Estimates for ideal, clean interfaces

According to surrogate r2SCAN+rVV10, a hcp Os (0001)/tetragonal FePd (101) junction has an interfacial work of separation of 4.92 J/m^2. According to surrogate r2SCAN+rVV10, NiAl(110) on CaO(001) (rock salt structure) (remark: this method failed a lab check: a work of adhesion's change between two substrates) has an interfacial work of separation of 0.98 J/m^2. According to surrogate r2SCAN+rVV10, a tetragonal TiH$_{2}$ (112)/cubic NaCl (110) junction (remark: this method failed a lab check: work of separation) has an interfacial work of separation of 0.7 J/m^2. At the surrogate r2SCAN+rVV10 level, a hexagonal Mg (0001)/hexagonal Pd$_{2}$Ge (10$\bar{1}$0) junction shows an interfacial work of separation of 2.37 J/m^2. According to surrogate r2SCAN+rVV10, a cubic ThN (111)/cubic ScPt (111) junction has an interfacial work of separation of 2.93 J/m^2. At the surrogate r2SCAN+rVV10 level, a hexagonal PtSn (10$\bar{1}$0)/C40 TaGe$_{2}$ (10$\bar{1}$0) junction shows an interfacial work of separation of 2.06 J/m^2. At the surrogate r2SCAN+rVV10 level, Pnnm PtGe2(010) on Pnnm In4Se3(010) (remark: this method failed a lab check: work of separation) shows an interfacial work of separation of 0.59 J/m^2. According to surrogate r2SCAN+rVV10, R-3m NaRhO2(10-14) on Fm-3m NaI(100) has an interfacial work of separation of 0.44 J/m^2. At the surrogate r2SCAN+rVV10 level, a hexagonal YCu$_{5}$ (0001)/trigonal MgO$_{2}$H$_{2}$ (0001) junction (remark: this method failed a lab check: work of separation) shows an interfacial work of separation of 0.88 J/m^2. According to surrogate r2SCAN+rVV10, a CsCl-type ThTe (100)/tetragonal Zr$_{5}$Te$_{4}$ (110) junction has an interfacial work of separation of 2.18 J/m^2. According to surrogate r2SCAN+rVV10, a β-W (100)/orthorhombic AlGaN$_{2}$ (010) [wurtzite (10-10)] junction (remark: this method failed a lab check: work of separation) has an interfacial work of separation of 3.34 J/m^2. According to surrogate r2SCAN+rVV10, a Td-WTe$_{2}$ (001)/cubic Ge (111) junction (remark: this method failed a lab check: work of separation) has an interfacial work of separation of 0.54 J/m^2.